Predictions of a model fitted to DFT for possibly hypothetical materials (not simulated directly):

Bi16Gd15O48Sc in R3, #146, calculated at 300 K
functional: ML-r2SCAN meta-GGA
isotope-pure lattice thermal conductivity (LTC): 1.7 W/mK

Ag2Al2OSe3 in P-1, #2, temperature: 300
functional: ML-r2SCAN meta-GGA
isotope-pure κ_ph at T = 300 K, averaged over directions (BTE, r2SCAN): 0.6 W/mK

BrCl2Hg6O3 in C2/c, #15, calculated at 300 K
functional: ML-r²SCAN+rVV10
isotope-pure lattice thermal conductivity (LTC): 0.6 W/mK

Cu15FeIn3LaO15 in Pnma, #62, calculated at 300 K
functional: ML-r²SCAN+U
isotope-pure lattice thermal conductivity (LTC): 3.2 W/mK

KO2Tb in P4mm, #99, calculated at 300 K
functional: ML-r²SCAN+rVV10
isotope-pure lattice thermal conductivity (LTC): 7 W/mK

LiO6SbSc2 in R3, #146, calculated at 300 K
functional: ML-r2SCAN meta-GGA
isotope-pure lattice thermal conductivity (LTC): 7 W/mK

NaCl-type NTm, calculated at 300 K
functional: ML-r2SCAN meta-GGA
isotope-pure lattice thermal conductivity (LTC): 27 W/mK

NaGaSiGeO6 in P-1, at 300 K
functional: ML-r²SCAN+U
isotope-pure lattice thermal conductivity (LTC): 3 W/mK